Estimated by a model fitted to DFT

Within surrogate r2SCAN, interstitial Y diffusion in rutile germania (P4_2/mnm, No. 136) (3+ charge state) is found to have a migration barrier of 1.07 eV.
Interstitial Cu diffusion in 3C-silicon carbide (F-43m, No. 216) (neutral charge state) was studied in ML-r2SCAN, where its migration barrier equals 1.48 eV.
Interstitial Ga diffusion in zinc selenide (1+ charge state) was studied in estimated r2SCAN, where its migration barrier equals 0.91 eV.
Within estimated r2SCAN, interstitial Re diffusion in gallium nitride (1+ charge state) is found to have a migration barrier of 1.49 eV.
Within ML-predicted HSE06, Re migration by the interstitial mechanism in ZrO2 (P42/nmc) (tetragonal, charge +2) is found to have a migration barrier of 2.26 eV.
Te migration by the vacancy mechanism in NiSi (Pnma) (orthorhombic, on Ni's site, paired with a vacancy of Ni) was studied in ML-predicted r2SCAN, where its migration barrier equals 2.43 eV.
Within ML-r2SCAN, interstitial Nb diffusion in θ-aluminum oxide (C2/m, No. 12) (5+ charge state) is found to have a migration barrier of 2.23 eV.
Within estimated r2SCAN, interstitial Pt diffusion in rutile tin dioxide (P4_2/mnm, No. 136) (neutral charge state) is found to have a migration barrier of 0.76 eV.
Within ML-predicted HSE06, interstitial Ar diffusion in zinc oxide (neutral charge state) is found to have a migration barrier of 0.73 eV.
Within ML-estimated r2SCAN, interstitial B diffusion in ordered zinc-blende SiGe (F-43m, No. 216) (3+ charge state) is found to have a migration barrier of 0.5 eV.
Within estimated r2SCAN, interstitial Br diffusion in germanium (1- charge state) is found to have a migration barrier of 1.03 eV.
Interstitial Si diffusion in ordered zinc-blende GaInAs2 (P-4m2, No. 115) (neutral charge state) was studied in ML-HSE06, where its migration barrier equals 0.56 eV.
Within ML-HSE06, migration of the C_O–V_O pair in monoclinic hafnia (P2_1/c, No. 14) (2- charge state) is found to have a migration barrier of 3.21 eV.
Within estimated HSE06, interstitial vanadium diffusion in wurtzite beryllium oxide (P6_3mc, No. 186) (2+ charge state) is found to have a migration barrier of 2.08 eV.
Within ML-r2SCAN, migration of the Nb_Si–V_Si pair in silicon (neutral charge state) is found to have a migration barrier of 2.04 eV.
P migration by the vacancy mechanism in SiO2 (P3221) (α-quartz, on O's site, paired with a vacancy of O, charge -1) was studied in ML-estimated r2SCAN, where its migration barrier equals 4.73 eV.